Surrogate-model predictions

* ZrTe(10-11)/GaPO4(0001): ML-estimated r2SCAN+rVV10 (remark: this method failed a lab check: work of separation) W_sep 2.7 J/m2